Surrogate-model predictions

Crystal; Functional; Remark; Result
CuAu(101)/SiO2(100) (rutile structure) interface; ML-r2SCAN+rVV10; this method failed a lab check: a work of adhesion's change between two substrates; interface separation energy 0.4 J m-2
WSe2(0001) covered by Mo2N(100); ML-r2SCAN+rVV10; this method failed a lab check: work of separation; work of separation per unit area 0.9 J m-2
BaMoO4(001) covered by FeP2(101); ML-r2SCAN+rVV10; -; work of separation per unit area 0.7 J m-2
Pnma Ca3SiO(001) on R-3m CuRhO2(10-14); ML-r2SCAN+rVV10; -; work of separation per unit area 3.5 J m-2